Predictions of a model fitted to DFT for real and hypothetical materials (not simulated directly).

formula & symmetry & case & method & remark & E_form (EF at midgap) [eV] \\
\hline
Ba₃Sb₂S₇ & C2/c & N_{S}, at the defect's most favorable μ limit & ML-r2SCAN+rVV10 with HSE06 band edges & further charges may be stable & 3.1 \\